monoclinic magnesium selenate (MgSeO4) (C2/m, no. 12), interstitial B atom
functional: an ML model of the study of a defect (r²SCAN, against HSE06's band edges)
remark: further charges may be stable
mid-gap defect formation energy in the most favourable chemical-potential limit: 3.71 eV

tetragonal MgCd2ZnTe4 (I-4, no. 82), Al substitutional on Zn, defect formation energy minimized over growth conditions
functional: ML-r²SCAN+rVV10 with HSE06 band edges
remark: further charges may be stable
defect formation energy at mid-gap: -0.09 eV

tetragonal Ga3AlP4 (I-42m, no. 121), Mg substitutional on Ga
functional: an ML model of the study of a defect (r²SCAN, against HSE06's band edges)
remark: further charges may be stable
mid-gap defect formation energy in the most favourable chemical-potential limit: 0.42 eV

SrCa7S8 (Pmn21), F on S's site
functional: an ML model of the study of a defect (r²SCAN, against HSE06's band edges)
remark: further charges may be stable
mid-gap defect formation energy in the most favourable chemical-potential limit: -0.40 eV

cubic Ga8SbAs7 (F-43m, no. 216), interstitial H atom
functional: an ML model of the study of a defect (r²SCAN, against HSE06's band edges)
remark: further charges may be stable
mid-gap defect formation energy in the most favourable chemical-potential limit: 2.04 eV

orthorhombic BaThInP3 (Cmcm, no. 63), vacancy on the P sublattice, defect formation energy minimized over growth conditions
functional: ML-r²SCAN with HSE06 band edges
remark: further charges may be stable
defect formation energy at mid-gap: 0.97 eV

Sr3Ga2P4 (Pnnm), Sr vacancy, in the growth that favours it most
functional: ML-r²SCAN+rVV10 with HSE06 band edges
remark: further charges may be stable
defect formation energy at mid-gap: 1.95 eV

Ti2FePtSb2 (I-42d), Te on Sb's site, in the growth that favours it most
functional: ML-r²SCAN with HSE06 band edges
remark: further charges may be stable
defect formation energy at mid-gap: 0.65 eV